Moreover, CuFe2Se3 has an ML-estimated hardness of 220 HV.